As2O8SrZn2 in P21/c, Fe incorporated on the Zn sublattice, at the defect's most favorable μ limit / ML-r²SCAN with HSE06 band edges (remark: further charges may be stable) / ΔHf (EF = E_VBM + Eg/2): 0.03 eV
MoO6Sr2Zn in I4/m, Ti incorporated on the Mo sublattice, at the defect's most favorable μ limit / ML-r²SCAN with HSE06 band edges (remark: further charges may be stable) / ΔHf (EF = E_VBM + Eg/2): 1.43 eV
Bi3O6Sc in R-3, interstitial Sc, at the defect's most favorable μ limit / ML-r²SCAN with HSE06 band edges (remark: further charges may be stable) / ΔHf (EF = E_VBM + Eg/2): 2.47 eV
Cr2Cs2O7 in C2/c, O vacancy defect, at the defect's most favorable μ limit / ML-r²SCAN with HSE06 band edges (remark: further charges may be stable) / ΔHf (EF = E_VBM + Eg/2): 0.33 eV
Th3Pt4Sb4 in P-43m, Ge on Th's site, in the growth that favours it most / ML-r²SCAN with HSE06 band edges (remark: further charges may be stable) / ΔHf (EF = E_VBM + Eg/2): 1.63 eV
ErO4P in I41/amd, Mg incorporated on the Er sublattice, at the defect's most favorable μ limit / ML-r²SCAN with HSE06 band edges (remark: further charges may be stable) / ΔHf (EF = E_VBM + Eg/2): -0.74 eV
K3Sb4Y3 in I-43d, Ba incorporated on the K sublattice / an ML model of the study of a defect (r²SCAN, against HSE06's band edges) (remark: further charges may be stable) / defect formation energy E_f (EF at midgap, most favorable chemical potentials): 0.00 eV
LiTaO3 in R-3, La on Li's site, in the growth that favours it most / ML-r²SCAN with HSE06 band edges (remark: further charges may be stable) / ΔHf (EF = E_VBM + Eg/2): -1.31 eV